Within ML-r²SCAN+rVV10, Cs3LiCu2P2 [Pm] is found to have an effective mass of a hole (m*h) of 1.4 m_e. Within ML-r²SCAN+rVV10, GeTeO5 [Cc] is found to have an effective mass of a hole (m*h) of 5 m_e. Br6 I1 Nb3 Se1 [P3m1] was studied in ML-r²SCAN+rVV10, where its effective mass of a hole (m*h) equals 8 m_e. Ag2 Ga2 O5 Zn1 [C222] was studied in an ML model of a calculation of effective masses (r²SCAN on HSE06's structure, without spin-orbit coupling), where its avg. mh* equals 2.5 m_e.